Estimates, from a fitted model

Columns: ML-estimated thermal conductivity k [W/m·K]; ML-estimated volume per atom [Å³ per atom]
Ni0.3Cu0.7Fe2O4 5.5 10.47
PtV2S6 13.0 17.60
GeMnO2 3.19 13.93
Bi2TbLi3Se6 0.65 24.0
OsK2ICl5 0.69 28.5
In4Na2SiTe3S6 0.83 27.7
Li5Al3Se7 2.49 22.1
Bi2Li3I6Cl3 0.365 32.1
Cs2SO3 0.91 22.6
rhombohedral TiCrTe3 (#148) 1.31 24.8
YNiAs 9.2 18.12
BiCuOCl2 0.79 18.91
Fe2Cs3I6F3 0.68 34.1
Sr0.14Ba0.86CO3 1.55 14.80
LiAlS2 10.4 19.69
CuErP2 23.3 16.69
B5CuS10Tb 2.25 17.94
CdInCl3 0.56 26.7
TlLi9Te5 1.55 23.7
P-3m1 Sr(HO)2 8.5 12.00
Tl4Pb0.98Sn0.02Cl6 0.320 29.9
AlY2F9 3.82 13.57
cubic Dy3SbO7 (#225) 1.73 13.15
Bi1.9La0.1PtO4 1.77 15.31
Sr0.95Ca0.05O 5.5 16.92
P21 Ba2Bi0.2As1.8Se5 0.491 29.5
ScCsTe2 1.16 35.9
MgSnP2 7.8 24.7
KSe 1.10 35.3
W2CoKS8 2.49 23.3
LiY0.9Lu0.1F4 4.90 11.91
Mn3Si2S6 2.93 19.87